Rough figures, taken from calculations and perturbed at random.

The table lists the approximate HSE06 + SOC barrier height for electrons going from Ge to Si0.28125Ge0.65625Sn0.0625 for the Ge/Si0.28125Ge0.65625Sn0.0625 interface, coherently strained to (001)-oriented Si0.25Ge0.75 as about 0.07 eV.
For a system consisting of the (Y(Hf) + La(Hf)) complex in hafnon (HfSiO4) (remark: a lower state of La_Hf–Y_Hf(+1) may be missing), the approximate HSE06 transition level ε(+/0) measured from the VBM is 0.28 eV.
For substitutional Pb on Ge or Si sites at the Si0.75Ge0.25/Si(110) interface (0.6×10¹⁴ cm⁻²) (remark: the alloy is an ordered stand-in), the approximate r2SCAN segregation energy from bulk Si is -0.06 eV.
Question: For diffusion of B-site Sc via B vacancies in zinc blende BAs (charge state -3), what is the 3D migration barrier in approximate r2SCAN? Answer: 3.1 eV.
What does approximate r2SCAN+rVV10 with HSE06 band edges give for the barrier height for electrons going from InGaP2 to Sr2Si of the orthorhombic Sr2Si(001)/tetragonal InGaP2(001) [zincblende (100)] heterojunction? about -0.3 eV.
The approximate HSE06 result for the E_bind (energy cost of separating the pair) for Fermi level at the valence band maximum of the (V(O) + V(O)) complex in theta-Al2O3 (C2/m, No. 12) (remark: v_O–v_O(+4) has rearranged away from the named sites; v_O–v_O(+4) may not be converged) is about -0.84 eV.
The approximate r2SCAN result for the energy for Ge-site substitution in the second atomic layer of Ge with respect to the main interfacial site of Zn in place of Ge or Si at the interface of Si0.5Ge0.5 on Ge(001) (1.55×10¹⁴ per cm²) (remark: the alloy is an ordered stand-in) is about 0.0 eV.
[approximate HSE06] The E_bind (energy cost of separating the pair) for neutral defects for the (W(Hf) + Ba(Hf)) complex in monoclinic HfO2 (remark: the host may rearrange around Ba_Hf(0)) is 4.38 eV.
Question: For the (V(C) + Si(C)) complex in cubic diamond (C), what is the E_bind (energy cost of separating the pair) for neutral defects in approximate HSE06? Answer: about 5.03 eV.
The value we adopt for the approximate r2SCAN segregation energy per defect of a (10-15) GB in Ru with interstitial O at site 2 and with C and S substituting for Ru at the expanded and compressed sites, respectively is about -1.5 eV.
Evaluating the E_seg relative to the bulk for S replacing Si in atomic layer 3 of the interface between amorphous Ti0.50(Si,Ge)0.50 and Si0.5Ge0.5 (site 3, coordinated to 4 Si, wide sample 6) with approximate HSE06 + SOC gives about -0.8 eV.
The E_bind (energy cost of separating the pair) for (H(i)–N(i))[0] formed from H(i)[+] + N(i)[−] that approximate HSE06 assigns to the (N(i) + H(i)) complex in m-HfO2 (remark: H_i–N_i can rearrange into a lower defect; N_i can rearrange into a lower defect) is 0.99 eV.
For the (C(N) + C(Ga)) complex in GaN (remark: the host may rearrange around C_Ga–C_N(+3)), the transition level ε(3+/+) measured down from the CBM expected from approximate HSE06 is 2.82 eV.
In the case of a C49 ZrSi2(010)/rhombohedral MgCN2(01-12) stack (remark: this method failed a lab check: work of separation), the work of interfacial separation from approximate r2SCAN+rVV10 is about 0.88 J/m^2.
With approximate r2SCAN, the transition level ε(0/−) measured from the VBM for the (Ga(As) + Cu(Ga)) complex in GaAs (remark: Cu_Ga–Ga_As can rearrange into a lower defect) is 0.48 eV.
Property: barrier height for holes going from InAs0.5625P0.4375 to In0.9375Ga0.0625As; system: the InAs0.5625P0.4375/In0.9375Ga0.0625As interface, coherently strained to (001)-oriented GaAs0.0625Sb0.9375; approximate HSE06 + SOC value: -0.03 eV.
